Estimated by a model fitted to DFT

1. I4/mmm La2BiO2(101) on Pm-3m Fe4N(100): ML-estimated r2SCAN+rVV10 interfacial work of separation 2.08 J m⁻²
2. pentamolybdenum trisilicide (100) [I4/mcm] with a TaMoN(001) [P4/nmm] overlayer: ML-estimated r2SCAN+rVV10 interfacial work of separation 2.49 J m⁻²
3. MgAs4(100) [P41212] with a LaRh2(100) [Fd-3m] overlayer: ML-estimated r2SCAN+rVV10 (remark: this method failed a lab check: work of separation) interfacial work of separation 2.56 J m⁻²
4. Cu15Si4(110) [I-43d] with a silver(110) [Fm-3m] overlayer: ML-estimated r2SCAN+rVV10 interfacial work of separation 2.44 J m⁻²
5. calcium chloride (100) [Pnnm] with a barium orthostannate (001) [I4/mmm] overlayer: ML-estimated r2SCAN+rVV10 interfacial work of separation 0.23 J m⁻²
6. cobalt monoboride (110) [Pnma] with a titanium aluminide (001) [P4/mmm] overlayer: ML-estimated r2SCAN+rVV10 interfacial work of separation 5.73 J m⁻²
7. actinium(110) [Fm-3m] with a neodymium hexaboride (111) [Pm-3m] overlayer: ML-estimated r2SCAN+rVV10 interfacial work of separation 1.61 J m⁻²
8. AuZn(111) [Pm-3m] with a tungsten diboride (0001) [P63/mmc] overlayer: ML-estimated r2SCAN+rVV10 interfacial work of separation 3.32 J m⁻²
9. I4/mmm In(101) on Ibam SiS2(100): ML-estimated r2SCAN+rVV10 (remark: this method failed a lab check: work of separation) interfacial work of separation 0.19 J m⁻²
10. P4/mmm FePt(101) on P6422 TaSi2(0001): ML-estimated r2SCAN+rVV10 interfacial work of separation 4.52 J m⁻²
11. magnesium fluoride (100) [P42/mnm] with a ruthenium dioxide (110) [P42/mnm] overlayer: ML-estimated r2SCAN+rVV10 (remark: this method failed a lab check: work of separation) interfacial work of separation 0.57 J m⁻²
12. carbon(100) [Fd-3m] with a SrNbO3(010) [Pnma] overlayer: ML-estimated r2SCAN+rVV10 (remark: this method failed a lab check: work of separation) interfacial work of separation 4.01 J m⁻²